Rough figures, taken from calculations and perturbed at random

{"compound": "o-HfO₂", "space_group": "Pca2₁, no. 29", "system": "C–vacancy complex (C_{O}–Va_{O})", "method": "approximate HSE06", "(0/-2) CTL above the VBM [eV]": 4.25}